Learned estimates of DFT results for possibly hypothetical materials (not first-principles results).

With ML-r2SCAN with HSE06's shift, we obtain for amorphous Si50Ti22B15K13 oxide (remark: a learned potential made the glass; this method failed a lab check) a predicted Tauc bandgap E<sub>g</sub> of 4.72 eV. With ML-r2SCAN+U+rVV10, we obtain for Rb<sub>4</sub>Ti<sub>4</sub>OI<sub>12</sub> (Cm) an average electron effective mass of 11.8 m_e.